Machine-learning estimates, not calculations

We ran ML-estimated r²SCAN+rVV10 on a film of Pm-3m iron rhodium (100) on C2/m arsenic telluride (100) (remark: this method failed a lab check: work of separation) and found that its interfacial work of separation is 2.58 J m-2.

When Fm-3m Ir2P(110) on Fm-3m K2Se(110) is calculated with ML-estimated r²SCAN+rVV10 (remark: this method failed a lab check: work of separation), the interfacial work of separation is 1.03 J m-2.

We ran ML-estimated r²SCAN+rVV10 on a film of I4₁/amd BaCu₂O₂(001) on Fm-3m potassium hydride (100) and found that its interfacial work of separation is 1.24 J m-2.

We ran ML-estimated r²SCAN+rVV10 on a film of C2/m Nb₆C₅(11-1) on Fm-3m dysprosium dihydride (111) and found that its interfacial work of separation is 2.4 J m-2.

We ran ML-estimated r²SCAN+rVV10 on a film of Pm-3m cesium bromide (110) on Cc copper germanium sulfide (010) and found that its interfacial work of separation is 0.32 J m-2.

We ran ML-estimated r²SCAN+rVV10 on a film of I4/mmm titanium trialuminide (101) on P4/mmm NbIr(101) and found that its interfacial work of separation is 4.1 J m-2.

We ran ML-estimated r²SCAN+rVV10 on a film of I4/mmm indium(110) on R-3c lanthanum aluminate (01-12) (remark: this method failed a lab check: work of separation) and found that its interfacial work of separation is 1.2 J m-2.

We ran ML-estimated r²SCAN+rVV10 on a film of P6₃mc cadmium selenide (10-10) on Fm-3m lithium selenide (111) and found that its interfacial work of separation is 0.51 J m-2.

When a film of I4/mcm ditungsten boride (001) on P6₃/mmc Pt₂Si₃(10-10) is calculated with ML-estimated r²SCAN+rVV10, the interfacial work of separation is 4.08 J m-2.

When a film of Im-3m sodium(100) on Cmc2₁ strontium pyroniobate (010) is calculated with ML-estimated r²SCAN+rVV10 (remark: this method failed a lab check: work of separation), the interfacial work of separation is 0.74 J m-2.

We ran ML-estimated r²SCAN+rVV10 on a film of Fddd RuGa₂(010) on P312 SrGeTeO₆(11-22) and found that its interfacial work of separation is 1.49 J m-2.

We ran ML-estimated r²SCAN+rVV10 on a film of F-43m zinc sulfide (110) on Ama2 Sr₂GeSe₄(100) and found that its interfacial work of separation is 0.49 J m-2.

We ran ML-estimated r²SCAN+rVV10 on a film of R3c bismuth ferrite (11-20) on P-4m2 HgCdTe₂(100) [zincblende (110)] and found that its interfacial work of separation is 0.57 J m-2.

We ran ML-estimated r²SCAN+rVV10 on a film of Fm-3m rubidium hexachlorostannate (100) on I4/mmm calcium peroxide (001) and found that its interfacial work of separation is 0.21 J m-2.

When a film of P6₃/mmc dysprosium(0001) on R-3m RbYS₂(0001) is calculated with ML-estimated r²SCAN+rVV10 (remark: this method failed a lab check: work of separation), the interfacial work of separation is 0.65 J m-2.

We ran ML-estimated r²SCAN+rVV10 on a film of P6₃/mmc PtSn(10-10) on P6₃/mmc Zr₃Al₃C₅(0001) and found that its interfacial work of separation is 2.12 J m-2.

When a film of P4₂/mnm CoGa₃(100) on Pnma nickel monosilicide (111) is calculated with ML-estimated r²SCAN+rVV10, the interfacial work of separation is 2.79 J m-2.

We ran ML-estimated r²SCAN+rVV10 on a film of R-3m Ti₈C₅(0001) on Pm-3m LaPb₃(111) and found that its interfacial work of separation is 2.77 J m-2.

When a film of Fm-3m lithium selenide (110) on P4₂/nmc hafnium oxide (001) is calculated with ML-estimated r²SCAN+rVV10, the interfacial work of separation is 0.78 J m-2.

We ran ML-estimated r²SCAN+rVV10 on Imm2 Cu2GeTe3(121) on P42/mnm MgF2(110) (remark: this method failed a lab check: work of separation) and found that its interfacial work of separation is 0.24 J m-2.

We ran ML-estimated r²SCAN+rVV10 on R32 Ni3S2(10-11) on F-43m SiC(110) (remark: this method failed a lab check: work of separation) and found that its interfacial work of separation is 1.79 J m-2.

When Pt₃Sn(111) in contact with scheelite-structured lead tungstate (101) is calculated with ML-estimated r²SCAN+rVV10 (remark: this method failed a lab check: a work of adhesion's change between two substrates), the interfacial work of separation is 0.75 J m-2.

When P-3m1 Pr2O2S(0001) on P-3m1 SrZn2P2(0001) is calculated with ML-estimated r²SCAN+rVV10, the interfacial work of separation is 1.53 J m-2.

When a film of I-42d cadmium tin arsenide (101) on R-3m copper indium oxide (01-12) is calculated with ML-estimated r²SCAN+rVV10, the interfacial work of separation is 0.67 J m-2.